Rough figures, taken from calculations and perturbed at random

Crystal & System & Functional & Hopping barrier for long-range diffusion (along [1 1 0]) [eV] \\
\hline
TiSi2 & Ni(Ti) diffusing via V(Ti), C54 & approximate r2SCAN & 3.28 \\